Compound; Space group; Case; Functional; Work function [eV]
Au5Sr; P6/mmm; (0001) surface plane; ML-r²SCAN; 4.36
Pd2Cu6Cr6Mg3Ba3; Pmm2; (1 1 0) surface plane; ML-r²SCAN; 3.05
Pd2TaSi2; P4/mmm; (1 0 3) surface plane; ML-r²SCAN; 4.67
CuSnTe2; R-3m; (0001) surface; ML-r2SCAN+rVV10; 4.63
Hf4NH5; R-3m; (01-12) surface; ML-r²SCAN; 3.51
YPt2Zn4; P42/mnm; (101) surface; ML-r²SCAN; 3.87
Sc2PtSn; Fm-3m; (111) surface; ML-r2SCAN+rVV10; 3.77
Y3SbTe2; Immm; (0 1 3) surface plane; ML-r²SCAN; 3.02
RuCd2O4; I4/mmm; (0 0 1) surface plane; ML-r²SCAN; 4.13
Ta3Ti2Cu6SbPd3; P1; (-1 2 1) surface plane; ML-r²SCAN; 4.48
BiGa2CrTi9C3; P3m1; (0001) surface plane; ML-r²SCAN; 4.45
TcCo2Pd; Fm-3m; (1 1 0) surface plane; ML-r²SCAN; 4.75